Note: every value here is a machine-learned estimate of the named method's result; none was calculated or measured. Some random noise has been added.

If you need the neutral-pair binding energy for a complex of the scandium adatom and beryllium substituting for Te at nearest-neighbour separation in single-layer MoTe₂, surrogate hybrid DFT (HSE06) gives 1.5 eV.
Surrogate DFT (r2SCAN) | Pd(001) deposited over 8.5 atoms/nm² of hydrogen on Pd-terminated PdCoO₂(0001) (remark: not checked against measurements) | relaxed interfacial work of separation | about 2.6 J/m2
The surrogate DFT (r2SCAN) result for the bulk-to-interface segregation energy of the germanium-on-Si substitution located at the Si(111)/LaGe (relaxed from COD 7222537) boundary (remark: an idealized interface) is -0.3 eV.
We report the surrogate hybrid DFT (HSE06) incremental binding energy (separate cluster and interstitial minus the combined complex, all neutral) for the defect in α-germanium made by adding a single carbon interstitial to a single P3V defect as 2.39 eV.
